Estimated by a model fitted to DFT

Task: estimate the surrogate r2SCAN result for interstitially diffusing Al in charge state -1 in β-Si3N4.
Answer: migration barrier 0.58 eV

Task: estimate the estimated HSE06 result for interstitial Cr next to interstitial Ni in alpha-quartz GeO2 (P3121).
Answer: pair binding energy for a Fermi level at the host's own trapped hole's level -3.47 eV

Q: What does ML-predicted r2SCAN give for Ag migration by the vacancy mechanism in TiC (Fm-3m) (rock-salt, on Ti's site, paired with a vacancy of Ti)?
A: The migration energy is 4.98 eV.

Task: estimate the ML-predicted HSE06 result for the 1NN complex of a single C interstitial with interstitial Cr in 2H-MoS2 (remark: shallow levels aren't counted).
Answer: energy of the +2/+1 transition above the valence band top 0.17 eV

Task: estimate the ML-estimated HSE06 result for K at an interstitial site in the first coordination shell of one P atom in place of a host Al atom in α-Al2O3 (R-3c).
Answer: binding energy of the pair in charge state -3 2.96 eV

Q: What does surrogate r2SCAN give for mobile interstitial Ni in charge state +2 in ZrO2 (tetragonal)?
A: The energy barrier for diffusion (excluding formation) is 2.3 eV.

Q: What does ML-HSE06 give for a single As atom replacing N and a single Si atom replacing N on neighbouring sites in wurtzite GaN (remark: shallow levels aren't counted)?
A: The +3/+2 ionization level above the VBM is 0.19 eV.

Task: estimate the ML-estimated HSE06 result for a Ga atom at an interstitial site beside a Mo atom occupying a Ga site in monoclinic Ga2O3 (remark: shallow levels aren't counted).
Answer: transition level above valence band (+3/+2) 3.36 eV

Q: What does estimated HSE06 give for a nearest-neighbor pair of a Zr_Hf substitution and a P_Si substitution in HfSiO4 (I41/amd)?
A: The pair binding energy for a Fermi level at the valence band's top is 0.04 eV.

Task: estimate the ML-HSE06 result for Ga occupying one N site and an extra F atom between lattice sites on neighbouring sites in orthorhombic Si2N2O.
Answer: binding energy in the neutral charge state 3.15 eV

Task: estimate the ML-estimated r2SCAN result for S(Te) diffusing via V(Te) in the 0 charge state in zinc-blende ZnTe.
Answer: kinetic barrier to long-range diffusion 1.93 eV

Q: What does ML-estimated HSE06 give for the Ta-on-La substitution immediately neighbouring a vacancy left by a missing O atom in hexagonal La2O3 (remark: shallow levels aren't counted)?
A: The transition level above valence band (+4/+3) is 3.69 eV.

Task: estimate the ML-HSE06 result for a complex of Ag in place of one Si atom and a F atom at an interstitial site in 4H-SiC.
Answer: energy gain upon Ag_Si(-1) + F_i(-1) → Ag_Si–F_i(-2) 0.64 eV

Q: What does surrogate HSE06 give for the V_O-Fe_i pair in Cu2O (Pn-3m)?
A: The E_B (neutral) is 0.42 eV.

Task: estimate the ML-estimated HSE06 result for Zr at a Hf site beside Te on the O site in polar orthorhombic HfO2.
Answer: binding energy, neutral complex from neutral partners 0.12 eV

Q: What does surrogate HSE06 give for interstitial Cr next to interstitial Si in diamond cubic Si?
A: The binding energy (positive if they attract) (Fermi level at the valence band's top) is 0.32 eV.

Task: estimate the ML-r2SCAN result for the +1 state of P(i) in rock-salt MgO.
Answer: migration barrier 1.24 eV

Task: estimate the ML-estimated HSE06 result for a F_O substitution paired with a Sr_Si substitution in α-quartz SiO2 (remark: shallow levels aren't counted).
Answer: +1/0 ionization level above the VBM 1.46 eV

Q: What does estimated HSE06 give for a Co_i interstitial beside Al at a Sn site in rutile SnO2?
A: The binding energy (attraction positive) for Al_Sn(-1) + Co_i(+1) → Al_Sn–Co_i(0) is 0.84 eV.

Task: estimate the surrogate HSE06 result for substitutional magnesium on the zinc sublattice paired with a scandium atom occupying a gallium site in crystalline InGaZnO4, with Ga and Zn ordered in rows.
Answer: binding energy evaluated at mid-gap 0.02 eV

Q: What does surrogate r2SCAN give for Al atom at an interstitial site in charge state +1 in SrTiO3 (I4/mcm) (tetragonal)?
A: The diffusion barrier is 1.16 eV.

Task: estimate the ML-predicted HSE06 result for a nearest-neighbor pair of molybdenum substituting for yttrium and a Ge_Y substitution in cubic Y2O3 (Ia-3) (remark: shallow levels aren't counted).
Answer: +4/+3 thermodynamic level (from VBM) 1.64 eV

Task: estimate the surrogate HSE06 result for substitutional Lu on the B site and C substituting for N side by side in h-BN.
Answer: binding energy when E_F lies at the valence band's top 1.74 eV

Task: estimate the surrogate r2SCAN result for P migration by the vacancy mechanism in ZnSe (F-43m) (zinc-blende, on Zn's site, paired with a vacancy of Zn, charge -1).
Answer: migration barrier 2.11 eV

Task: estimate the ML-predicted HSE06 result for a complex of one Sr atom in place of a host Al atom and substitutional In on the Al site at nearest-neighbour separation in rhombohedral LaAlO3 (remark: shallow levels aren't counted).
Answer: +1/0 ionization level above the VBM 0.66 eV

Q: What does ML-predicted HSE06 give for an In_Ti substitution beside an In_Ti substitution in anatase TiO2 (I41/amd)?
A: The binding energy in the neutral charge state is 0.52 eV.

Q: What does estimated r2SCAN give for interstitial Hf atoms in the +2 charge state in BeO (P63mc) (wurtzite)?
A: The migration barrier is 2.18 eV.

Q: What does ML-estimated r2SCAN give for Sr substituting Ni and migrating via a Ni vacancy in NiSi2 (fluorite-type)?
A: The migration enthalpy is 3.44 eV.

Q: What does ML-HSE06 give for the Lu_Al-Mn_i pair in zinc-blende AlAs?
A: The reaction energy gain for Lu_Al(0) + Mn_i(+1) → Lu_Al–Mn_i(+1) is 0.25 eV.

Q: What does estimated HSE06 give for interstitial Cr next to interstitial Ga in zinc-blende GaSb?
A: The binding energy (positive if they attract) (between neutral defects) is 0.65 eV.

Task: estimate the estimated HSE06 result for the 1NN complex of an interstitial C atom with one Li atom in an interstitial position in zinc-blende GaAs (remark: shallow levels aren't counted).
Answer: position of the 0/-1 level above the VBM 1.31 eV

Task: estimate the estimated HSE06 result for the Ge_Hf-V_Hf pair in HfZrO4 (Pc) (an ordered alloy) (remark: shallow levels aren't counted).
Answer: energy of the -1/-2 transition below the conduction band bottom 3.78 eV